Surrogate-model predictions for known or invented materials (not simulated directly):

Rb3HSe2O8 (space group C2/c) / ML-HSE06 / high-frequency relative permittivity 2.38
ThGa₂SrO₆ (space group P4/nbm) / ML-r2SCAN / electronic contribution to the dielectric constant from r2SCAN 4.20
lanthanum disilicate (La₂Si₂O₇) (space group Fd3̄m) / ML-PBEsol / high-frequency relative permittivity 4.69
PbS₃ (space group P2₁/m) / ML-r²SCAN and r²SCAN+rVV10 / high-frequency relative permittivity 12.0
Be₄K₆B₄S₉O₂₈ (space group Cmm2) / ML-r2SCAN / electronic contribution to the dielectric constant from r2SCAN 2.45
SrGa4O7 (space group P63/m) / ML-r2SCAN / electronic contribution to the dielectric constant from r2SCAN 3.46
BeCd₂O₃ (space group C2/c) / ML-r2SCAN / high-frequency relative permittivity 4.53
Zn₆Se₃SO₂ (space group P6₃22) / ML-HSE06 / high-frequency relative permittivity 5.89
NiBe₇Rb₁₄Se₁₅ (space group Pmm2) / ML-HSEsol / high-frequency relative permittivity 3.53
SnCsAs (space group P6₃mc) / ML-HSE06 / high-frequency relative permittivity 9.1
ordered Mg₃As₁.₅P₀.₅ (space group P4₂/nmc) / ML-HSE06 / high-frequency relative permittivity 7.20
ordered Ge₀.₅Si₃.₅As₃ (space group C2/m) / ML-r2SCAN / electronic contribution to the dielectric constant from r2SCAN 9.3
Ga₄MnCdS₈ (space group P4̄) / ML-r²SCAN and PBEsol+U / high-frequency relative permittivity 5.82
Bi₂Ca₃Ge₃O₁₂ (space group Ia3̄d) / ML-r²SCAN+U and HSE06 / high-frequency relative permittivity 3.84
FeCoMgO₄ (space group Imma) / ML-HSE06 / high-frequency relative permittivity 4.55
Sn₄O₇ (space group P4₂/m) / ML-r2SCAN / electronic contribution to the dielectric constant from r2SCAN 5.00
LaMg₂SbN₄ (space group Pmn2₁) / ML-r2SCAN / electronic contribution to the dielectric constant from r2SCAN 5.50
V₃Nb₂Ca₅O₁₃ (space group P4₂/mnm) / ML-r²SCAN+U and HSE06 / high-frequency relative permittivity 5.60
GdNaP₂S₆ (space group P1̄) / ML-r2SCAN / electronic contribution to the dielectric constant from r2SCAN 5.11
C₁₈H₂₀N₈O₂Pd (space group I4̄m2) / ML-HSE06 / high-frequency relative permittivity 2.71
Cs₂TeO₂F₄ (space group C2/m) / ML-r²SCAN and HSE06 / high-frequency relative permittivity 2.29
ordered ZnSn₀.₅Ge₀.₅P₂ (space group Pmn2₁) / ML-r2SCAN / electronic contribution to the dielectric constant from r2SCAN 10.3
Ag₄Zn₃Tl₂Ge₃Se₁₂ (space group P2₁) / ML-r2SCAN / electronic contribution to the dielectric constant from r2SCAN 7.85
Al₂Ba₃N₄ (space group Pnna) / ML-r2SCAN / electronic contribution to the dielectric constant from r2SCAN 5.88